ML estimates for real and hypothetical materials (not first-principles results)

compound, space group, theory, reciprocal dispersive power
MgPb2F6, No. 146, ML-r2SCAN+U shifted to the HSE06 gap, 39.4
Ca3CoAlO6, No. 15, ML-r2SCAN+U shifted to the HSE06 gap, 30.6
C18H18Ca2, P-1, ML-r2SCAN+rVV10 shifted to the HSE06 gap, 15.4
C12H9BrAs2O2Se, No. 2, ML-r2SCAN+rVV10 shifted to the HSE06 gap, 13.1
Cs3ZnCl5, No. 140, ML-r2SCAN+rVV10 shifted to the HSE06 gap, 49.7
NiSn(PO4)2, No. 11, ML-r2SCAN shifted to the HSE06 gap, 56.2
BaNb6O16, No. 38, ML-r2SCAN shifted to the HSE06 gap, 18.3
Zn2AlAsS2, No. 12, ML-r2SCAN shifted to the HSE06 gap, 12.9
PbOsF6, P-1, ML-r2SCAN+U shifted to the HSE06 gap, 29.2
RbInAl2I8, No. 147, ML-r2SCAN+rVV10 shifted to the HSE06 gap, 16.5
C6H5Cl2NaO4S, No. 14, ML-r2SCAN+rVV10 shifted to the HSE06 gap, 30.8
Sr4Ca11TiO16, P-1, ML-r2SCAN shifted to the HSE06 gap, 21.7
C10H10BrF6As2P, P21/c, ML-r2SCAN+rVV10 shifted to the HSE06 gap, 23.6
Sr(PF6)F, P-1, ML-r2SCAN+rVV10 shifted to the HSE06 gap, 123
Mg3GeO2(BO3)2, Pmc21, ML-r2SCAN shifted to the HSE06 gap, 70
Rb6TeCl4, No. 167, ML-r2SCAN+rVV10 shifted to the HSE06 gap, 15.6
MgMoO4, No. 141, ML-r2SCAN shifted to the HSE06 gap, 30.6
CoS2O6F2, No. 7, ML-r2SCAN+U shifted to the HSE06 gap, 70
Mn3In4PdF16, No. 14, ML-r2SCAN+U shifted to the HSE06 gap, 16.4
GaSeI, No. 29, ML-r2SCAN+rVV10 shifted to the HSE06 gap, 10.8
CdSeO4, No. 14, ML-r2SCAN shifted to the HSE06 gap, 41.3
Sr6CaSn(BO3)6, R-3, ML-r2SCAN shifted to the HSE06 gap, 65
Rb2MoI2Cl4, No. 44, ML-r2SCAN shifted to the HSE06 gap with spin–orbit coupling, 9.3
Tl2SnTeO6, No. 146, ML-r2SCAN+rVV10 shifted to the HSE06 gap, 16.3
La7Nb3Cr4O30, No. 2, ML-r2SCAN shifted to the HSE06 gap, 18.0
C14H10I2N2, No. 14, ML-r2SCAN+rVV10 shifted to the HSE06 gap, 10.4
K2TlInBr4, No. 10, ML-r2SCAN+rVV10 shifted to the HSE06 gap, 17.2
C6H4F2O, No. 14, ML-r2SCAN+rVV10 shifted to the HSE06 gap, 23.3
Ra2AlAsSe5, No. 62, ML-r2SCAN+rVV10 shifted to the HSE06 gap, 9.7
P30H32Br2O8, No. 2, ML-r2SCAN+rVV10 shifted to the HSE06 gap, 18.1
Cs4PdTe2Br2, No. 65, ML-r2SCAN+rVV10 shifted to the HSE06 gap, 7.0
O12H9ClN4Pt, No. 15, ML-r2SCAN+rVV10 shifted to the HSE06 gap, 30.4